According to ML-r2SCAN+rVV10 with HSE06 band edges, orthorhombic FeSe₂ (010) on cubic BAs (110) has a valence band lineup (film measured from the substrate) of -0.35 eV.
According to ML-r2SCAN, a neutral missing Co atom (v_Co) in ZnCoRu in P4₁22 (Co-rich chemical potentials) has a defect formation enthalpy ΔH_f of 1.21 eV.
At the ML-r2SCAN+rVV10 level, monolayer WS₂ in contact with Td-MoTe₂ shows an energy per unit area to separate the interface into unrelaxed slabs of 0.26 J/m2.
At the ML-r2SCAN with HSE06's shift level, amorphous In₂₄P₃₈Te₈S₃₀ (at.%) (remark: a learned potential made the glass; this method failed a lab check) shows a predicted Tauc band gap of 1.27 eV.
According to ML-r2SCAN, the a-SiO₂/a-HfO₂ heterostructure with a ternary oxide interlayer of 50 cation% B and 50 cation% Eu (remark: a learned potential made the glass; this method failed a lab check; the HfO2 is largely crystalline) has a Vth change of -0.340 V.
At the ML-RPBE level, the (101) surface of NbFe₆Ge₄As₄ in C2 shows a ΔE_ads(CH₃) at the RPBE level of 0.50 eV.
According to ML-HSE06, the (010) surface of H13C16S2NO3 in P-1 (from the bulk band edges) has an ionization energy of 5.50 eV.
According to ML-r2SCAN+rVV10 with HSE06 band edges, the cubic Co₂FeAl (110)/tetragonal Sr₂TiO₄ (001) interface, coincidence cell 2 (remark: this method failed a lab check) has a Schottky barrier to the conduction band of 0.47 eV.
At the ML-r2SCAN level, amorphous Fe₄₇Ti₂₂B₃₁ (at.%) (remark: a learned potential made the glass) shows a ρ of 6.23 g/cc.
At the ML-HSE06+SOC level, an In₀.₄₃₇₅Ga₀.₅₆₂₅P/In₀.₃₁₂₅Al₀.₆₈₇₅P heterostructure (substrate: InP(001)) (remark: this method failed a lab check) shows a valence band lineup (first layer measured from the second layer) of 0.29 eV.
At the ML-r2SCAN level, a dilute Hf impurity in Fe in Im3̄m shows an enthalpy of solution from the pure element of 0.30 eV.
At the ML-r2SCAN level, amorphous Si₄₅Te₉Se₄₆ (at.%) (remark: a learned potential made the glass) shows a static relative permittivity ε_r of 7.7.
According to ML-r2SCAN, the (110) surface of CoGaP in F-43m has a workfunction of 4.79 eV.
At the ML-r2SCAN level, PrNiGa₃ in P4/mmm shows a rigidity modulus of 53 GPa.
According to an ML model of a learned potential, amorphous (SiO₂)₀.₆₈₇(Ta₂O₅)₀.₂₀₅(TiO₂)₀.₁₀₈ has a ρ of 3.89 g/cc.
According to ML-r2SCAN, GaRe₁₄Ir₂Au₂ in P3̄m1 (remark: without LO-TO splitting) has a top zone-centre optical mode of 234 cm⁻¹.
According to ML-r2SCAN+rVV10, monolayer Bi₂Te₃ in contact with Rh (111) has an energy per unit area to separate the interface into unrelaxed slabs of 1.89 J/m2.
At the ML-r2SCAN level, BTi₂S₄ in Cm shows a predicted VBM–CBM gap of 0.00 eV.
At the ML-r2SCAN+rVV10 level, the NiAl (110)–rutile-structured SiO₂ (100) interface (remark: this method failed a lab check) shows a W_sep of 0.26 J/m2.
At the ML-r2SCAN+rVV10 with HSE06 band edges level, monolayer GaTe on Ru(0001) (remark: this method failed a lab check) shows a Schottky barrier to the conduction band of 0.75 eV.
According to ML-r2SCAN, Sc₂AlPd₃ in P4/mmm has a K_0 of 130 GPa.
According to ML-r2SCAN+rVV10, C13H10O3 in P-1 has a rigidity modulus of 5.7 GPa.
At the ML-r2SCAN+rVV10 with HSE06 band edges level, monolayer GaSe in contact with VTe₂ (remark: this method failed a lab check) shows a Schottky barrier to the conduction band of 1.42 eV.
According to ML-r2SCAN+rVV10 with HSE06 band edges, Bi vacancy in CdBiAsS in R3m (in the growth that favours it most) (remark: further charges may be stable) has a formation energy with the Fermi level at midgap of 1.55 eV.